## Pnma PdSi(101) on Pcca BiGaO3(001)
ML-r²SCAN+rVV10 with HSE06 band edges results
remark: this method failed a lab check
Schottky barrier height for electrons: 0.65 eV

## In (Fm-3m), dilute V solute
ML-DFT (r2SCAN) results
impurity solution energy relative to its pure element: 0.74 eV

## Ga(010) bonded to CaF2(110)
ML-r²SCAN+rVV10 with HSE06 band edges results
Schottky barrier height for electrons: 4.18 eV

## Ag2CaI4(110) surface (Cmmm, No. 65)
ML-r²SCAN+rVV10 results
ionization potential: 6.12 eV

## GaAs0.1875Sb0.8125/Si0.125Ge0.875 heterojunction, strained to InP (001)
ML-HSE06 + spin-orbit coupling results
remark: this method failed a lab check
band offset VBM(GaAs0.1875Sb0.8125) − VBM(Si0.125Ge0.875): 0.06 eV

## Sr4NdO(BO3)3 (Cm), neutral B vacancy, B-rich
ML-DFT (r2SCAN) results
defect formation enthalpy ΔH_f: 9.20 eV

## S5SbTa2Zr (P2/m, No. 10)
ML-r²SCAN+rVV10 results
estimated band gap: 0.00 eV

## Sc2C(0001) deposited on BaSnO3(100)
ML-r²SCAN+rVV10 with HSE06 band edges results
remark: this method failed a lab check
Schottky barrier height for electrons: -0.91 eV

## Al3O8Pb2Sm(110) surface (Pn-3m, No. 224), from the bulk band edges
ML-hybrid DFT (HSE06) results
remark: 4f levels left out
ionization potential: 6.51 eV

## AuBa3I5 (Pnma, No. 62)
ML-r²SCAN+rVV10 results
effective mass of holes: 2.25 mₑ

## As3BO12Sc2 (P63/m, No. 176), arsenic-on-boron antisite
an ML model of the study of a defect (r²SCAN, against HSE06's band edges) results
remark: further charges may be stable
energy of formation of the defect with the Fermi energy at the gap centre, in the growth limit that favours it: 1.40 eV

## ordered Rb0.5Na0.5TlI2 (P2/m, No. 10)
ML-r²SCAN+rVV10 results
effective mass of holes: 1.06 mₑ